Within ML-DFT-r2SCAN, the (10-11) facet of cesium protactinium selenide Cs2PaSe3 (space group P31m, trigonal) is found to have an ionization energy of 2.5 eV. Sr3Ca2Al5Si2Sn3 (space group I4mm) was studied in ML-r2SCAN+rVV10, where its predicted bandgap equals 0.0 eV. Within ML-RPBE, the (10-10) facet of molybdenum gallium nitride Mo2GaN (space group P63/mmc, hexagonal) is found to have a ΔE_O (RPBE) of -0.6 eV. intermetallic Ti2PtAuAl2 (space group P63/mmc, hexagonal) was studied in ML-DFT-r2SCAN, where its modulus of rigidity equals 71 GPa. The Mn_{Mg} defect in inverse spinel MgGa2O4 (space group P4122, tetragonal) was studied in ML-DFT-HSE06 (remark: further charges may be stable), where its (+/0) charge transition level above the VBM equals 2.7 eV. a rhombohedral AgScO2(01-12)/cubic Cu3TaS4(110) heterostructure was studied in ML-r2SCAN+rVV10 with HSE06 band edges, where its valence band step from the substrate to the film equals -0.9 eV. Within ML-r2SCAN+rVV10, the cubic ZrN(100)/trigonal CaSb2O6(10-12) interface (remark: this method failed a lab check) is found to have a W_sep of 2.9 J/m2. Within ML-DFT-r2SCAN, the (112) facet of intermetallic Ga3Fe11Co3Sn (space group P4/nmm, tetragonal) is found to have a DFT-r2SCAN H2O adsorption energy of -0.6 eV. Within ML-DFT-r2SCAN, Hf2Ta4Ge3C3 (space group P-6, hexagonal) is found to have a ΔH_f of -0.7 eV/atom. Within ML-r2SCAN+rVV10, non-crystalline Ge–Te–S (24 at.% Ge, 66 at.% Te and 10 at.% S) (remark: a learned potential made the glass) is found to have an E of 20 GPa. Within ML-DFT-r2SCAN, NaTeH5 (space group Pnma, orthorhombic) is found to have a ΔH_f of -0.2 eV/atom. the yttrium zirconium carbide YZr4C6 (space group Cmcm, orthorhombic) was studied in ML-DFT-r2SCAN, where its ΔH_f equals -0.7 eV/atom. The (11-20) facet of Zn2Cu16Sb3Pd (space group P63, hexagonal) was studied in ML-DFT-PBEsol, where its surface energy equals 1.2 J/m2. Within ML-DFT-r2SCAN, the (11-22) facet of Li4Sc8Cu3HO16 (space group P-3m1, trigonal) is found to have a surface energy of 1.1 J/m2. amorphous Se50Hf26Sn24 oxide was studied in ML-r2SCAN+rVV10 (remark: a learned potential made the glass), where its dens. equals 5.7 g/cm^3. Ta2Nb3Co4CuSn5 (space group I-4m2) (temperature: 300) was studied in ML-DFT-r2SCAN, where its Tr(κ_L)/3 of the isotopically pure material at 300 K (BTE, r2SCAN functional) equals 14 W m⁻¹ K⁻¹. Within ML-r2SCAN with HSE06's shift, non-crystalline lutetium silicon oxide (Si/(Lu+Si) = 0.23) (remark: a learned potential made the glass; this method failed a lab check) is found to have a predicted E_Tauc of 5.5 eV. Within ML-DFT-r2SCAN, the (131) facet of calcium scandium selenide Ca3ScSe4 (space group Cmmm, orthorhombic) is found to have a vacuum work function of 2.4 eV. The (110) facet of chromium nickel germanide Cr2Ni9Ge (space group P4/mmm, tetragonal) was studied in ML-DFT-r2SCAN, where its surface energy equals 2.3 J/m2. Rh(111) bonded to B-terminated aluminium diboride-structured HfB2(0001) was studied in ML-r2SCAN+rVV10 (remark: this method failed a lab check), where its W_sep equals 5.2 J/m2. Cu3Au(111) bonded to anti-rutile-structured Ti2N(101) was studied in ML-r2SCAN+rVV10 (remark: this method failed a lab check), where its W_sep equals 2.8 J/m2. H6C4N5O3 (space group Pc, monoclinic) was studied in ML-DFT-r2SCAN, where its Tr(κ_L)/3 of the isotopically pure material at 300 K (BTE, r2SCAN functional) equals 1.5 W m⁻¹ K⁻¹. Ti5O9 (space group P-1) was studied in ML-r2SCAN, quasi-harmonic to first order, where its average linear CTE at 300 K (r2SCAN) equals 7 ppm/°C. Within ML-DFT-r2SCAN, intermetallic Ti2FeNiBi2 (space group I-42d, tetragonal) is found to have a Tr(κ_L)/3 of the isotopically pure material at 300 K (BTE, r2SCAN functional) of 10 W m⁻¹ K⁻¹.